A fitted model's guesses for real and hypothetical materials

When SnSe (Cmm2) is calculated with ML-DFT (r2SCAN) (remark: without LO-TO splitting), the highest optical phonon frequency at Γ is 170 cm-1.

When the Mg_Tb–Tb_Mg double antisite in triclinic MgTb4O7 (P-1) (charge: 0) is calculated with ML-DFT (r2SCAN), the formation energy of a close antisite pair is 0.84 eV.

We ran ML-r2SCAN with hybrid band edges on the a-Al0.7Zr0.3O1.2N0.3–GaN interface (remark: a learned potential made the glass; this method failed a lab check) and found that its conduction-band edge of Al0.7Zr0.3O1.2N0.3 above that of GaN is 1.70 eV.

We ran ML-DFT (r2SCAN) on the Al(Te) alloy at 700 K and found that its free energy of solute segregation to grain boundaries is -1.08 eV.

When amorphous Hf40Nb24Si20Ge16 oxide is calculated with ML-DFT (r2SCAN) (remark: a learned potential made the glass), the εs is 12.6.

We ran ML-r2SCAN+rVV10 on Cu6SiPSe4S4 (I-42m) and found that its bulk modulus is 85 GPa.

We ran ML-DFT (r2SCAN) on tetragonal Ba4SnP4 (P42/nmc) and found that its static relative permittivity is 19.9.

We ran ML-r2SCAN+rVV10 on Pr3AsSe2 (C2/m) and found that its enthalpy of formation is -2.09 eV per atom.